Surrogate-model predictions (not calculations):

ML-r2SCAN+rVV10 run on MgCdSn2As4 (I-4), 300 K finished: isotopically pure lattice thermal conductivity = 8.3 W/(m K)
ML-r2SCAN run on Zn2Sb2S7 (C2), 300 K finished: isotopically pure lattice thermal conductivity = 2.91 W/(m K)